Output of a DFT surrogate for possibly hypothetical materials (not calculations):

When magnesium vacancy hopping in orthorhombic ZnMg2TeS2 in Cmc2_1 (ion charge: 2, path: the easiest) is calculated with ML-HSE06 on a learned potential's paths, the diffusion energy barrier is 0.68 eV.